Surrogate-model predictions

With ML-predicted HSE06, we obtain for the beryllium–phosphorus complex (Be_Hf–P_Hf) in m-HfO2 (remark: shallow levels aren't counted) a transition level above valence band (+1/-1) of 1.37 eV.
With ML-HSE06, we obtain for the zinc–fluorine complex (Zn_Al–F_i) in corundum (Al2O3) a binding energy (positive if they attract) (Zn_Al(0) + F_i(0) → Zn_Al–F_i(0)) of 0.74 eV.
With surrogate r2SCAN, we obtain for W migration by the interstitial mechanism in AlAs in F-43m (zinc-blende, charge +2) a migration barrier of 1.41 eV.
With ML-HSE06, we obtain for the lithium–sodium complex (Li_i–Na_i) in alpha-quartz SiO2 in P3_221, #154 a binding energy (positive if they attract) (between neutral defects) of 3.48 eV.
Calculations on tin interstitial migration in monoclinic ZrO2 in P2_1/c, #14 (q = +2) with estimated r2SCAN yield a migration barrier of 2.39 eV.
Calculations on the nickel–carbon complex (Ni_Si–C_i) in 4H-SiC with ML-HSE06 yield a binding energy (positive if they attract) (Ni_Si(0) + C_i(+1) → Ni_Si–C_i(+1)) of 2.45 eV.
With surrogate HSE06, we obtain for the tin–strontium complex (Sn_Ga–Sr_Ga) in α-GaN a binding energy (positive if they attract) (between neutral defects) of 2.97 eV.
With ML-HSE06, we obtain for Cu migration by the interstitial mechanism in Si in Fd-3m (diamond-cubic, charge +2) a migration barrier of 0.32 eV.
Calculations on the barium–zinc complex (Ba_Si–Zn_Si) in β-Si3N4 in P6_3/m, #176 with ML-HSE06 (remark: shallow levels aren't counted) yield a transition level above valence band (0/-1) of 1.16 eV.
Calculations on the carbon–fluorine complex (C_Ga–F_As) in zinc-blende GaAs in F-43m, #216 with ML-estimated HSE06 yield a binding energy (positive if they attract) (C_Ga(-1) + F_As(0) → C_Ga–F_As(-1)) of 2.03 eV.
Calculations on the cadmium–lithium complex (Cd_Al–Li_Al) in wurtzite AlN with surrogate HSE06 yield a binding energy (positive if they attract) (between neutral defects) of 0.53 eV.
Calculations on the nitrogen–yttrium complex (N_O–Y_Hf) in HfZrO4 in Pc, #7 (atomically ordered alloy) with surrogate HSE06 (remark: shallow levels aren't counted) yield a transition level above valence band (+1/0) of 1.98 eV.
With estimated HSE06, we obtain for the gallium–lanthanum complex (Ga_Ge–La_Ge) in Ge-I a binding energy (positive if they attract) (Fermi level at the valence band's top) of 0.82 eV.